1. TiSb2/AlGaN2 (0001) metal-semiconductor junction: ML-r2SCAN with HSE06 band edges (remark: this method failed a lab check) n-type barrier height 1.11 eV
2. YMn4NbPb2F18 in P4212: ML-r2SCAN CBM effective mass 22.9 m0
3. amorphous Ge31Sb7Ga4Se58: an ML model of a learned potential density (d) 4.62 g/cm³
4. Mo (110) in contact with AlN (10−10) (wurtzite structure): ML-r2SCAN+rVV10 with HSE06 band edges n-type barrier height 2.79 eV
5. strontium platinum silicide Sr2Pt2Si in C2/c: ML-r2SCAN+rVV10 formation energy from the elements -0.95 eV atom⁻¹
6. Al0.76Li0.18Ti0.06O1.35 glass: ML-r2SCAN+rVV10 (remark: a learned potential made the glass) mass per unit volume 2.98 g/cm³
7. Nb0.8Mg0.2O2.2 on Si: ML-r2SCAN with hybrid band edges (remark: a learned potential made the glass; this method failed a lab check) electron barrier from Si into Nb0.8Mg0.2O2.2 0.33 eV
8. La0.75Hf0.19Ta0.06O1.66 glass: ML-r2SCAN+rVV10 (remark: a learned potential made the glass) mass per unit volume 6.95 g/cm³
9. yttrium zirconium selenide YZr4Se8 in R-3m, Y and Zr on each other's sites, charge: 0: ML-r2SCAN formation energy of a close antisite pair -0.03 eV
10. iron digermanide in P4/mmm, (1 0 1) surface plane: ML-r2SCAN surface formation energy 0.98 J/m2
11. LaRh (111)/Ge (110) interface, coincidence cell 2: ML-r2SCAN+rVV10 (remark: this method failed a lab check) ideal work of separation (W_sep) 2.35 J/m2
12. MgNiPt intermetallic in Cmcm: ML-r2SCAN formation energy from the elements -0.46 eV atom⁻¹
13. silver magnesium nickel fluoride Ag2MgNiF6 in Fm-3m: ML-HSE06 estimated E_gap 4.05 eV
14. Ca4MgFe3Si8O24 in P2: ML-r2SCAN+U CBM effective mass 2.65 m0
15. Mg5SiAg2Se2S6 in P-1: ML-r2SCAN ε_∞ 5.09
16. monolayer PbI2 supported on Ti3C2Cl2: ML-r2SCAN+rVV10 unrelaxed work of adhesion 0.19 J/m2
17. VRh3In2 intermetallic in P-3m1: ML-r2SCAN estimated E_gap 0.00 eV
18. gadolinium vanadium indium chloride GdV2InCl4 in P4/mbm: ML-HSE06 estimated E_gap 1.52 eV
19. Ba7CaMn4Cr4O24 in R3m, neutral O vacancy, O-rich: ML-r2SCAN defect formation energy 2.11 eV
20. GdB2/GaN (0001) metal-semiconductor junction: ML-r2SCAN with HSE06 band edges (remark: this method failed a lab check; 4f levels left out) n-type barrier height 0.62 eV
21. Na2Al2TeSe2S in I212121: ML-r2SCAN+rVV10 modulus of elasticity in shear 11.9 GPa
22. platinum magnesium antimonide Pt6MgSb2 in C2/m: ML-r2SCAN free-carrier plasma frequency 4.13 eV
23. Ce3Sc7Tc12P9 in P3m1: ML-r2SCAN electrical resistivity at 300 K 100 μΩ-cm
24. MgCoCuZn2As3 in Pmm2: ML-r2SCAN+rVV10 estimated E_gap 0.00 eV